## K2S (space group P43212), (102) surface
ML-r2SCAN meta-GGA results
ionization potential (IP): 3.02 eV

## tetragonal BrI$_4$KSn$_2$(3 1 2) (space group I4/mcm, #140)
ML-r2SCAN meta-GGA results
ionization potential (IP): 6.03 eV

## triclinic CuGeIn$_2$O$_6$(0 0 1) (space group P1, #1)
ML-r2SCAN meta-GGA results
ionization potential (IP): 6.18 eV

## CaGdScAuS4 (space group P-1), (110) surface
ML-r2SCAN meta-GGA results
ionization potential (IP): 4.95 eV

## orthorhombic CdO$_5$Sn$_2$(1 1 0) (space group Cmcm, #63)
ML-r2SCAN meta-GGA results
ionization potential (IP): 6.56 eV

## triclinic Ba$_5$S$_{10}$Se$_4$Sn$_3$Zr$_2$(0 0 1) (space group P$\bar{1}$, #2)
ML-r2SCAN+rVV10 results
ionization potential (IP): 5.09 eV

## monoclinic Br$_{30}$RhSb$_5$Sr$_{24}$(0 0 1) (space group C2/m, #12)
ML-r2SCAN meta-GGA results
ionization potential (IP): 3.88 eV

## CsTlRe2O8 (space group P-3m1), (10-13) surface
ML-r2SCAN+U results
ionization potential (IP): 7.29 eV

## tetragonal Ba$_3$La$_2$O$_6$(0 0 1) (space group I4/mmm, #139)
ML-r2SCAN meta-GGA results
ionization potential (IP): 4.05 eV

## tetragonal Cl$_4$PbTl$_2$(1 1 1) (space group I4/mmm, #139)
ML-r2SCAN+rVV10 results
ionization potential (IP): 6.00 eV

## monoclinic O$_6$Tl$_2$W(1 0 0) (space group P2$_1$/c, #14)
ML-r2SCAN+U+rVV10 results
ionization potential (IP): 7.45 eV

## Rb3NbTe4 (space group P-43m), (100) surface
ML-r2SCAN meta-GGA results
ionization potential (IP): 4.40 eV

## tetragonal O$_{24}$Pb$_8$SnTi$_3$Zr$_4$(1 0 0) (space group I4mm, #107)
ML-r2SCAN meta-GGA results
ionization potential (IP): 5.45 eV

## hexagonal BiI$_3$O$_9$(10$\bar{1}$0) (space group P6$_3$, #173)
ML-r2SCAN meta-GGA results
ionization potential (IP): 7.43 eV

## SbSiAs4Te3 (space group P-3), (0001) surface
ML-r2SCAN meta-GGA results
ionization potential (IP): 4.99 eV

## orthorhombic GaInO$_2$(0 1 0) (space group Pbca, #61)
ML-r2SCAN meta-GGA results
ionization potential (IP): 4.81 eV

## RbYFeMoO6 (space group R-3m), (01-15) surface
ML-r2SCAN+U results
ionization potential (IP): 4.07 eV

## rhombohedral InLa$_3$O$_6$(21$\bar{3}$1) (space group R$\bar{3}$, #148)
ML-r2SCAN meta-GGA results
ionization potential (IP): 4.54 eV

## Rb3BaCoHf4O12 (space group P3m1), (11-20) surface
ML-r2SCAN+rVV10 results
ionization potential (IP): 5.00 eV

## ZnGaPS (space group Pbcn), (102) surface
ML-r2SCAN meta-GGA results
ionization potential (IP): 5.76 eV

## triclinic C$_{11}$H$_9$Cl$_2$NO$_6$(0 0 1) (space group P$\bar{1}$, #2)
ML-r2SCAN meta-GGA results
ionization potential (IP): 5.93 eV

## tetragonal Al$_4$As$_5$Lu(1 2 0) (space group I$\bar{4}$, #82)
ML-r2SCAN+rVV10 results
ionization potential (IP): 5.43 eV

## MgP4 (space group P21/c), (100) surface
ML-r2SCAN meta-GGA results
ionization potential (IP): 4.10 eV

## Ba2PbO4 (space group Pbam), (111) surface
ML-r2SCAN+rVV10 results
ionization potential (IP): 4.22 eV